Output of a DFT surrogate for known or invented materials

Au(001) bonded to Al-terminated Ti2AlC(0001) by ML-r2SCAN+rVV10 (remark: this method failed a lab check) => W_sep 3.21 J m-2
Tl(0001) bonded to Nb2O5(111) by ML-r2SCAN+rVV10 (remark: this method failed a lab check) => W_sep 0.50 J m-2
La(001) on CaF2(111) (fluorite structure) by ML-r2SCAN+rVV10 (remark: this method failed a lab check) => W_sep 0.58 J m-2
Ni(001) on WC-ended W2C(110) (ζ-Fe2N structure) by ML-r2SCAN+rVV10 (remark: this method failed a lab check) => W_sep 4.61 J m-2
Pd(111) bonded to ε-TaN-structured TaN(10−11) by ML-r2SCAN+rVV10 (remark: this method failed a lab check) => W_sep 3.66 J m-2
Pt(111) bonded to Mo5Si3(101) by ML-r2SCAN+rVV10 (remark: this method failed a lab check) => W_sep 4.65 J m-2
Cu(001) bonded to Mo2C(110) by ML-r2SCAN+rVV10 (remark: this method failed a lab check) => W_sep 3.47 J m-2
Cu(111) bonded to YF3(001) by ML-r2SCAN+rVV10 (remark: this method failed a lab check) => W_sep 0.59 J m-2
Al(111) bonded to TiC(110) by ML-r2SCAN+rVV10 (remark: this method failed a lab check) => W_sep 3.90 J m-2
Y(0001) on ZrO2(111) (baddeleyite structure) by ML-r2SCAN+rVV10 (remark: this method failed a lab check) => W_sep 2.09 J m-2
Zn(0001) bonded to RuO2(110) by ML-r2SCAN+rVV10 (remark: this method failed a lab check) => W_sep 1.66 J m-2
Os(0001) bonded to TaSi2(10−11) by ML-r2SCAN+rVV10 (remark: this method failed a lab check) => W_sep 4.49 J m-2
Fe(110) bonded to ZnO(10−10) by ML-r2SCAN+rVV10 (remark: this method failed a lab check) => W_sep 2.16 J m-2
Ru(0001) bonded to TiSi-terminated Ti5Si3(0001) by ML-r2SCAN+rVV10 (remark: this method failed a lab check) => W_sep 4.69 J m-2
Fe(110) bonded to NbSi2(0001) by ML-r2SCAN+rVV10 (remark: this method failed a lab check) => W_sep 4.63 J m-2
Mo(110) bonded to SrO(001) by ML-r2SCAN+rVV10 (remark: this method failed a lab check) => W_sep 1.10 J m-2